Throughout this document, values are a machine-learned model's estimates of what the named functional would produce, not calculations or measurements. Some random noise has been added.

Turning to the B-on-Si substitution where Zr$_{5}$Ge$_{3}$ meets Si(110) (remark: an idealized interface), the ML-predicted r²SCAN segregation energy (minimum dopant energy over interface sites minus its energy within the semiconductor) amounts to -1.52 eV.
The ML-predicted r²SCAN number for the segregation energy per dopant atom of the Pd interstitial at the buried interface of PdCu$_{3}$-covered Si(110) (remark: an idealized interface) is -1.7 eV.
Here the minimum segregation energy (interface minus semiconductor interior, at the most favourable site) for an interstitial O atom located at the Si(100)/amorphous Nb$_{2}$O$_{5}$ boundary (remark: an idealized interface; a learned potential made the glass) is given by ML-predicted r²SCAN as about -1.01 eV.
Question: For the Cr_i defect where PdGe meets Si(100) (remark: an idealized interface), what is the solute segregation energy (energy with the dopant at its preferred interface site less that with it in the semiconductor) in ML-predicted r²SCAN? Answer: about -1.9 eV.
We consider Te occupying one Ge site at an interface site in the Ru (hcp)/Ge(110) stack (remark: an idealized interface), for which the ML-predicted r²SCAN segregation energy (minimum dopant energy over interface sites minus its energy within the semiconductor) is -2.22 eV.
